Surrogate-model predictions

When a vacancy of O next to interstitial N in monoclinic HfO2 [P21/c] is calculated with surrogate HSE, the pair binding energy (energy released on pairing) for V$_{\mathrm{O}}^{••}$ + N$_{\mathrm{i}}$′ → (V$_{\mathrm{O}}$-N$_{\mathrm{i}}$)$^{•}$ is 2.39 eV.

When In$_{\mathrm{Si}}$–Sc$_{\mathrm{Si}}$ in 4H-silicon carbide is calculated with ML-estimated HSE (remark: shallow levels aren't counted), the (2-/-) double acceptor level below the conduction band is 2.08 eV.

We ran ML-HSE on Y$_{\mathrm{Al}}$–Ni$_{\mathrm{i}}$ in corundum (alumina) (remark: shallow levels aren't counted) and found that its (2-/-) double acceptor level above the valence band is 7.98 eV.

We ran ML-estimated HSE on Al$_{\mathrm{Si}}$–Ga$_{\mathrm{Si}}$ in silicon (remark: shallow levels aren't counted) and found that its (-/0) acceptor level above the valence band is 0.41 eV.

When Co$_{\mathrm{i}}$–Cu$_{\mathrm{i}}$ in gallium nitride is calculated with estimated HSE (remark: shallow levels aren't counted), the (0/2+) transition level above the valence band is 2.57 eV.

When Li$_{\mathrm{Al}}$–Cr$_{\mathrm{i}}$ in aluminum nitride is calculated with ML-predicted HSE, the pair binding energy (energy released on pairing) for neutral defects is 6.49 eV.